Machine-learning estimates, not calculations

* InP (F-43m), Mo on interstitial sites with charge 0, zinc-blende: ML-estimated HSE06 kinetic barrier to long-range diffusion 1.1 eV
* BeO (P63mc), rhenium migration by the vacancy mechanism, wurtzite, on Be's site, paired with a vacancy of Be, charge +1: estimated r2SCAN activation energy for migration 2.87 eV
* β-Si3N4, interstitial Zr atom in the +1 charge state: ML-predicted r2SCAN hopping barrier for long-range diffusion 0.53 eV
* La2O3, +2 state of mobile interstitial Co, hexagonal: ML-estimated r2SCAN rate-limiting migration barrier 0.97 eV
* Sc2O3 (Ia-3), B_Sc bound to a nearest-neighbour Sc vacancy with charge -3, bixbyite: ML-estimated r2SCAN long-range migration barrier 2.21 eV
* Au, Br_Au-V_Au pair, fcc: ML-predicted r2SCAN rate-limiting migration barrier 0.54 eV
* GaSb (F-43m), mobile interstitial Sn with charge 0, zinc-blende: ML-predicted HSE06 diffusion barrier 0.84 eV
* GaP, As(i) [+1], zinc-blende: surrogate r2SCAN hopping barrier for long-range diffusion 0.61 eV
* YOF (R-3m), migration of interstitial zirconium, rhombohedral, charge +2: ML-estimated r2SCAN migration energy 1.98 eV
* ZnTe (F-43m), migration of interstitial Sn, zinc-blende, charge +4: ML-predicted r2SCAN long-range migration barrier 1.53 eV
* CaF2 (Fm-3m), Si(i) [0], fluorite-type: ML-HSE06 kinetic barrier to long-range diffusion 0.81 eV
* GeO2 (P3121), Mo in interstitial configuration with charge +2, α-quartz: estimated r2SCAN kinetic barrier to long-range diffusion 1.34 eV
* Y2O3, P interstitial, q = +5, bixbyite: ML-predicted r2SCAN migration barrier 2.74 eV
* HfO2 (Pca21), interstitial nitrogen diffusion, polar orthorhombic, charge +3: estimated HSE06 kinetic barrier to long-range diffusion 0.97 eV
* Al2O3 (R-3c), -1 state of Cl_O with a neighbouring V_O, corundum: ML-estimated r2SCAN rate-limiting migration barrier 5.32 eV
* LiTaO3 (R3c), migration of interstitial Zr, rhombohedral, charge +2: surrogate HSE06 kinetic barrier to long-range diffusion 2.07 eV
* Cu2O, Hf(i) carrying total charge +4, cuprite: surrogate r2SCAN diffusion barrier 1.1 eV
* SnO2 (P42/mnm), +1 state of Br atom at an interstitial site, rutile: ML-estimated r2SCAN activation energy for migration 0.52 eV
* CdTe (F-43m), molybdenum migration by the interstitial mechanism, zinc-blende, charge +3: ML-predicted HSE06 migration enthalpy 1.22 eV
* C, S interstitial in the +2 charge state, diamond-cubic: estimated r2SCAN rate-limiting migration barrier 2.65 eV
* anatase TiO2, Ni atom at an interstitial site with charge +1: ML-predicted HSE06 migration energy 0.63 eV
* ZnS, N atom at an interstitial site with charge 0, zinc-blende: estimated HSE06 migration enthalpy 1.61 eV
* wurtzite ZnO, B in interstitial configuration in charge state -1: estimated r2SCAN migration barrier 1.34 eV
* SiC (P63mc), Cr in interstitial configuration in the +2 charge state, 4H: surrogate r2SCAN migration enthalpy 3.17 eV